# Approximate values from a learned model for materials that may not exist

crystal & symmetry & functional & surface energy [J/m^2] \\
\hline
(100) SrVN$_3$ surface & No. 12 & ML-r²SCAN & 0.72 \\
(001) YAlP$_2$ surface & No. 51 & ML-optB86b-vdW & 0.72 \\
(112) LiYH$_4$ surface & No. 88 & ML-r²SCAN & 0.60 \\
(011) Rb$_2$NaTlCl$_6$ surface & No. 2 & ML-r²SCAN & 0.17 \\
(112) Ti$_2$GaSb$_3$ surface & No. 115 & ML-r²SCAN & 0.97 \\
(110) Hf$_2$TiF surface & No. 65 & ML-r²SCAN & 1.76 \\
(100) ScAlGe surface & No. 63 & ML-r²SCAN & 1.20 \\
(101) Cu$_6$NbVSe$_8$ surface & No. 111 & ML-r²SCAN & 0.56 \\